This document contains no calculations or measurements, only machine-learned estimates of what each named method would give. Some random noise has been added.

The predicted neutral-pair binding energy (positive when the pair is more stable than its separate neutral parts) for one Nb atom in place of a host Si atom next to interstitial Ag in SiGe (F-43m), using estimated HSE06, is 2.1 eV.
For the cumulative binding energy of the dopant-decorated vacancy As2Ga2V in Ge (remark: all defects neutral), estimated HSE06 yields 3.7 eV.
Applied to a vacancy with four Sb on neighbouring lattice sites in Ge, estimated HSE06 gives the total binding energy (fully separated minus clustered, neutral charge states throughout) as 6.16 eV.
For the Ge monovacancy in the first coordination shell of a single N atom replacing Si in SiGe, ordered as zinc blende (the real alloy is random) (remark: all defects neutral), the estimated HSE06 defect-pair binding energy is 1.43 eV.
We consider the 1NN complex of substitutional La on the Si site with Ru at a site normally held by Si in SiGe, ordered as zinc blende (the real alloy is random), for which the estimated HSE06 neutral binding energy (referenced to the two isolated neutral defects, positive if pairing is favoured) is 0.9 eV.
Density functional theory with estimated HSE06 puts the pair stabilization energy (energy saved by combining two neutral defects into a neutral complex) for B occupying one Ge site directly beside vanadium on the Ge sublattice in SiGe, ordered as zinc blende (the real alloy is random) at 0.9 eV.
For a system consisting of one vanadium atom in an interstitial position immediately neighbouring Pt occupying one Ge site in SiGe, the estimated HSE06 neutral-pair binding energy is 2.07 eV.
